RbTl2CdCl5(001) surface (space group Immm) / an ML model of the study of adsorption in HSE06+D4 (starting from r²SCAN+rVV10's structures) / HSE06+D4 adsorption energy of hydrogen: 1.71 eV
CoPd3Cu (space group C2/m), (31-2) surface / ML-RPBE / sulfur adsorption energy calculated with the RPBE functional: -1.29 eV
CsScCdTe3(010) surface (space group Cmcm) / an ML model of the study of adsorption in HSE06+D4 (starting from r²SCAN's structures) / HSE06+D4 adsorption energy of oxygen: 1.62 eV
La2NiGe2Sn4(010) surface (space group Cmmm) / an ML model of the study of adsorption in HSE06 (starting from r²SCAN+rVV10's structures) / Ead of O using HSE06: -0.51 eV
CaMoNiP2(114) surface (space group I-4m2) / ML-RPBE / hydrogen adsorption energy calculated with the RPBE functional: -0.46 eV
Ca7ZrZnO9(21-1) surface (space group P-6) / ML-RPBE / nitrogen adsorption energy calculated with the RPBE functional: -0.47 eV
AlVGa21Ni14Ge8(001) surface (space group Pmm2) / an ML model of the study of adsorption in HSE06 (starting from r²SCAN+rVV10's structures) / Ead of O using HSE06: 0.25 eV
InGeSiSb (space group Cc), (010) surface / ML-r2SCAN meta-GGA / DFT-r2SCAN adsorption energy of atomic fluorine: -1.13 eV